Estimates for ideal, clean interfaces

## AgInS2(101) (I-42d)/BaTiO3(110) (P4mm) interface
estimated r2SCAN+rVV10 results
ideal work of separation: 0.73 J/m^2

## CaCN2(01-12) (R-3m)/SrCaSn(100) (Pnma) interface
estimated r2SCAN+rVV10 results
ideal work of separation: 0.71 J/m^2

## BaMoO3(110) (Pm-3m)/HoHg(100) (Pm-3m) interface
estimated r2SCAN+rVV10 results
ideal work of separation: 2.85 J/m^2

## I4/m Ba2CaWO6(112) on Pnma LaYO3(001)
estimated r2SCAN+rVV10 results
ideal work of separation: 2.3 J/m^2

## Pm-3m Ti3AlC(100) on Fm-3m SrO(100)
estimated r2SCAN+rVV10 results
remark: this method failed a lab check: work of separation
ideal work of separation: 1.23 J/m^2

## CuZn(110) on Mo-terminated cubic perovskite-structured SrMoO3(001)
estimated r2SCAN+rVV10 results
remark: this method has passed no lab check, and failed one on pairs that react
ideal work of separation: 1.58 J/m^2

## Cu2GeTe3(121) (Imm2)/TaSb2(10-1) (C2/m) interface
estimated r2SCAN+rVV10 results
ideal work of separation: 0.75 J/m^2

## ScTaO4(110) (P2/c)/IrF3(10-14) (R-3c) interface
estimated r2SCAN+rVV10 results
ideal work of separation: 2.77 J/m^2